| Crystal | Symmetry | Theory | Daylight transmittance of a 10 nm film [%] |
|---|---|---|---|
| tetragonal Cr3Ru9Au4 | I-4m2, tetragonal | ML-DFT-r2SCAN | 10.7 |
| monoclinic Mg15Zn5Ga8Pt12Au10 | Cm, monoclinic | ML-DFT-r2SCAN | 31.3 |
| tetragonal Hf4IrC5 | I4/m, tetragonal | ML-DFT-r2SCAN | 30.0 |
| YZrIrAl | F-43m | ML-DFT-r2SCAN | 31.2 |
| monoclinic Zr8Sc4Zn3Si3C6 | P2/m, monoclinic | ML-DFT-r2SCAN | 28.0 |
| triclinic PtNi2In4 | P-1, triclinic | ML-DFT-r2SCAN | 28.3 |
| monoclinic Mg2CoGa2 | C2/m, monoclinic | ML-DFT-r2SCAN | 21.3 |
| tetragonal Ni4Mo3Al | P4/mmm, tetragonal | ML-DFT-r2SCAN | 15.9 |